Neural-network predictions for materials that may not exist (not calculations)

ML-r2SCAN meta-GGA run on YZnAl₃ [I4mm] finished: lightness in the CIE L*a*b* color space = 81.7